{"formula": "Ca2 Mn3 O8", "sg": "C2/m", "xc": "ML-r2SCAN+U shifted to the HSE06 gap", "n∞": 2.19}
{"formula": "Br18 Cs1 Pb1 Ta6", "sg": "P-31c", "xc": "ML-r2SCAN shifted to the HSE06 gap", "n∞": 2.52}
{"formula": "F9 Sb1 Xe2", "sg": "Amm2", "xc": "ML-r2SCAN+rVV10 shifted to the HSE06 gap", "n∞": 1.593}
{"formula": "B1 Cl20 Cs3 Zr7", "sg": "R-3c", "xc": "ML-r2SCAN+rVV10 shifted to the HSE06 gap", "n∞": 2.19}
{"formula": "Rb6SrBr8", "sg": "R-3", "xc": "ML-r2SCAN+rVV10 shifted to the HSE06 gap", "n∞": 1.63}
{"formula": "B2 Cd1 Cu2 O6", "sg": "I-42m", "xc": "ML-r2SCAN shifted to the HSE06 gap", "n∞": 1.81}
{"formula": "Na6CoF8", "sg": "R-3m", "xc": "ML-r2SCAN+U shifted to the HSE06 gap", "n∞": 1.382}
{"formula": "Bi2 O13 S3 Sr1", "sg": "Pnma", "xc": "ML-r2SCAN shifted to the HSE06 gap", "n∞": 1.83}
{"formula": "Br1 H1", "sg": "Cmc2_1", "xc": "ML-r2SCAN+rVV10 shifted to the HSE06 gap", "n∞": 1.73}
{"formula": "Li1 O6 Pr2 Ta1", "sg": "P2_1/c", "xc": "ML-r2SCAN shifted to the HSE06 gap", "n∞": 2.04}
{"formula": "SrMnS2", "sg": "Cmcm", "xc": "ML-r2SCAN shifted to the HSE06 gap", "n∞": 2.24}
{"formula": "F6 Nb1 O2 V1", "sg": "P2/c", "xc": "ML-r2SCAN+rVV10 shifted to the HSE06 gap", "n∞": 1.73}
{"formula": "Cl6 K2 Pt1", "sg": "Fm-3m", "xc": "ML-r2SCAN+rVV10 shifted to the HSE06 gap", "n∞": 1.91}
{"formula": "Ce1 Li3 S6 Y2", "sg": "C2/m", "xc": "ML-r2SCAN shifted to the HSE06 gap", "n∞": 2.15}
{"formula": "Br1 H1 Se1 Tl2", "sg": "P2_1/m", "xc": "ML-r2SCAN+rVV10 shifted to the HSE06 gap", "n∞": 2.59}
{"formula": "O13 Pb2 Si2 Sr2 Zr2", "sg": "P1", "xc": "ML-r2SCAN shifted to the HSE06 gap", "n∞": 2.00}